Estimated by a model fitted to DFT

Calculations on I4/mcm Ta2B(001)/Fm-3m Ca(110) with surrogate r²SCAN+rVV10 yield an ideal work of separation of 2.14 J m⁻².

With surrogate r²SCAN+rVV10, we obtain for P4/mmm Sr2Nb5O9(001)/Pm-3m Cu3Au(100) an ideal work of separation of 1.35 J m⁻².

Calculations on P-6m2 WC(10-10)/R-3m NaScO2(10-14) with surrogate r²SCAN+rVV10 (remark: this method failed a lab check: work of separation) yield an ideal work of separation of 0.79 J m⁻².

With surrogate r²SCAN+rVV10, we obtain for I4/m Nb5Se4(110)/Fd-3m ScNi2(100) an ideal work of separation of 2.04 J m⁻².